# Output of a DFT surrogate (not calculations)

ML-r²SCAN run on CuSe2 on GaN(000-1) finished: interface energy = 1.11 J/m^2
ML-r²SCAN with HSE06's shift run on a-Ge33Sb34Te33 (at.%) (remark: a learned potential made the glass; this method failed a lab check) finished: predicted Tauc gap = 0.28 eV